Rough figures, taken from calculations and perturbed at random.

For reference, the approximate HSE06 + SOC barrier height for holes going from In0.625Ga0.375As0.9375P0.0625 to In0.375Ga0.625As for the In0.625Ga0.375As0.9375P0.0625/Ga0.625In0.375As interface on InP(001) is about 0.04 eV.
For a system consisting of the MgTe0.625S0.375/CdSe interface on GaSb(001), the approximate HSE06 + SOC barrier height for holes going from MgS0.375Te0.625 to CdSe is 0.04 eV.
Density functional theory with approximate HSE06 + SOC puts the barrier height for holes going from Zn0.1875Mg0.8125Se to Cd0.0625Mg0.9375Se for Zn0.1875Mg0.8125Se/Cd0.0625Mg0.9375Se on InP(001) at -0.04 eV.
For the InAs/In0.6875Ga0.3125As0.5625Sb0.4375 interface on GaSb(001), we find the approximate HSE06 + SOC barrier height for holes going from InAs to In0.6875Ga0.3125As0.5625Sb0.4375 to be about -0.53 eV.
This section concerns the Ge0.5Si0.5/Ge0.75Si0.25 interface on Si0.5Ge0.5(001), whose barrier height for holes going from Si0.5Ge0.5 to Si0.25Ge0.75 in approximate HSE06 + SOC is -0.4 eV.
This section concerns AlAs0.5625P0.4375/Ge on Ge(110), whose barrier height for holes going from AlAs0.5625P0.4375 to Ge in approximate HSE06 + SOC is -1.69 eV.
In the approximate HSE06 + SOC description of AlAs0.6875Sb0.3125/Al0.25Ga0.75As0.75Sb0.25 on AlAs0.6875Sb0.3125(001), the barrier height for holes going from AlAs0.6875Sb0.3125 to Al0.25Ga0.75As0.75Sb0.25 is about -0.06 eV.
Approximate HSE06 + SOC puts the barrier height for holes going from Mg0.375Zn0.625O to ZnO for the Zn0.625Mg0.375O/ZnO interface on In0.0625Ga0.9375N(0001) (remark: this method failed a lab check: barrier for holes) at about -0.7 eV.
Estimated barrier height for holes going from InP to Hg0.5Mg0.5S0.875Se0.125 for InP/Hg0.5Mg0.5S0.875Se0.125 on InP(110) (approximate HSE06 + SOC): about 0.66 eV.
With the approximate HSE06 + SOC functional, the barrier height for holes going from Cd0.9375Mg0.0625Se0.1875Te0.8125 to Hg0.0625Cd0.9375Te for the Cd0.9375Mg0.0625Se0.1875Te0.8125/Cd0.9375Hg0.0625Te interface on CdTe(001) works out to -0.2 eV.
Evaluating the barrier height for holes going from In0.6875Al0.3125As to InP for In0.6875Al0.3125As/InP on InP(110) with approximate HSE06 + SOC gives 0.3 eV.
Note on Sr0.5Ca0.5Hf0.75Sn0.25O3/SrSnO3 on AgTa0.5Nb0.5O3(001): barrier height for holes going from Sr0.5Ca0.5Hf0.75Sn0.25O3 to SrSnO3 with approximate dielectric-dependent hybrid + SOC is 0.34 eV.
